Compound & System & Theory & Enthalpy of solution from the pure element [eV] \\
\hline
bcc rhenium & isolated W impurity & ML-r2SCAN & -0.52 \\